Values estimated by a neural network for materials that may not exist (not first-principles results):

formula  space group  case  functional  remark  result
amorphous S52Sr48 oxynitride with 16% N  -  -  ML-r2SCAN  a learned potential made the glass  per-atom formation energy -2.44 eV/atom
Pd2In3  P-3m1  In and Pd on each other's sites, charge: 0  ML-r2SCAN  -  formation energy of a close antisite pair 1.88 eV
Lu2ZnTiO6  P2_1/c, #14  titanium on the zinc site  ML-r²SCAN with HSE06 band edges  further charges may be stable  trap level E_t − E_v (+1/0) 4.03 eV
La2Pt8Si  P2/m, #10  -  ML-r2SCAN  -  incompressibility 174 GPa